Surrogate-model predictions

We ran ML-predicted r2SCAN on Ni(i) carrying total charge +1 in CaF2 (fluorite-type) and found that its long-range migration barrier is 1.6 eV. We ran estimated HSE06 on In replacing a Hf atom paired with a N interstitial in monoclinic HfO2 and found that its equilibrium binding energy at the conduction band's bottom is -0.42 eV. When vacancy-mediated In diffusion in NiSi (space group Pnma) (orthorhombic, on Si's site, paired with a vacancy of Si) is calculated with ML-predicted r2SCAN, the migration barrier is 1.95 eV. We ran ML-HSE06 on a complex of Cd on the Cu site and Cl at an O site in Cu2O (space group Pn-3m) and found that its complex binding energy for total charge 0 is 0.95 eV. When substitutional Be on the Ga site as a nearest neighbour of an extra Co atom between lattice sites in wurtzite GaN is calculated with surrogate HSE06, the binding energy of the neutral pair is 3.94 eV. When Fe on Zr's site next to interstitial Be in HfZrO4 (space group Pc) (an ordered alloy) is calculated with ML-estimated HSE06 (remark: shallow levels aren't counted), the -2/-3 thermodynamic level (from VBM) is 5.37 eV. We ran surrogate HSE06 on the Be_Si substitutional defect immediately neighbouring one Hf atom in place of a host Si atom in α-quartz SiO2 (space group P3221) and found that its binding energy for Be_Si(+1) + Hf_Si(0) → Be_Si–Hf_Si(+1) is 0.91 eV. We ran ML-estimated HSE06 on Sb at a site normally held by Si as a nearest neighbour of C substituting for Si in β-Si3N4 (remark: shallow levels aren't counted) and found that its transition level above valence band (+1/-1) is 3.21 eV. When interstitial Na and Ti occupying one Al site side by side in wurtzite AlN is calculated with ML-predicted HSE06 (remark: shallow levels aren't counted), the transition level above valence band (+1/0) is 4.11 eV. When one Ni atom in an interstitial position as a nearest neighbour of the Ag-on-Sn substitution in rutile SnO2 (space group P42/mnm) is calculated with ML-predicted HSE06, the energy lowering upon pairing, Ag_Sn(-2) + Ni_i(+2) → Ag_Sn–Ni_i(0) is 3.01 eV. When interstitial Fe immediately neighbouring an extra Fe atom between lattice sites in wurtzite ZnO is calculated with estimated HSE06 (remark: shallow levels aren't counted), the (+3/+2) level measured from the valence band maximum is 0.71 eV. When the P interstitial carrying total charge -1 in In2O3 (bixbyite) is calculated with ML-estimated HSE06, the migration barrier is 1.73 eV. When a complex of an Y atom occupying a Mo site and Zr replacing a Mo atom in bulk 2H-MoS2 is calculated with ML-estimated HSE06, the binding energy of the pair in charge state -4 is -1.48 eV. We ran ML-estimated HSE06 on interstitial indium diffusion in SiC (space group P63mc) (4H, charge +3) and found that its rate-limiting migration barrier is 2.28 eV. We ran estimated r2SCAN on Re_i with charge -1 in Si (diamond-cubic) and found that its migration enthalpy is 1.39 eV. We ran estimated HSE06 on one Na atom in an interstitial position as a nearest neighbour of N at a site normally held by O in InGaZnO4 (space group P2/m) (an ordered alloy) and found that its binding energy (positive if they attract) (N_O(+5) + Na_i(+1) → N_O–Na_i(+6)) is -1.57 eV. When S on the O sublattice adjacent to the B-on-Zr substitution in ZrSiO4 (space group I41/amd) is calculated with ML-HSE06, the binding energy (attraction positive) for B_Zr(-1) + S_O(0) → B_Zr–S_O(-1) is 1.49 eV. We ran ML-predicted HSE06 on W at an Al site next to a Li_i interstitial in alpha-Al2O3 (space group R-3c) and found that its neutral-state association energy is 2.48 eV. We ran ML-estimated HSE06 on a V_Si vacancy paired with an extra, interstitial chlorine atom in HfSiO4 (space group I41/amd) (remark: shallow levels aren't counted) and found that its position of the 0/-2 level above the VBM is 2.7 eV. When Ca on Ga's site next to interstitial Cr in β-Ga2O3 is calculated with ML-predicted HSE06, the binding energy of the 0 complex is 0.61 eV. When Fe_Pt + V_Pt complex in fcc Pt is calculated with estimated r2SCAN, the migration energy is 1.28 eV. We ran estimated HSE06 on a vacancy on the Ti sublattice adjacent to a vacancy left by a missing Ti atom in rutile TiO2 and found that its binding energy of the complex formed via v_Ti(-4) + v_Ti(0) → v_Ti–v_Ti(-4) is 0.48 eV. When P-site As with an adjacent P vacancy in charge state +1 in zinc-blende GaP is calculated with ML-predicted r2SCAN, the long-range migration barrier is 2.83 eV. We ran ML-estimated HSE06 on the Ag_Ga-Te_As pair in zinc-blende GaAs and found that its binding energy (positive if they attract) (Ag_Ga(-1) + Te_As(+1) → Ag_Ga–Te_As(0)) is 0.58 eV.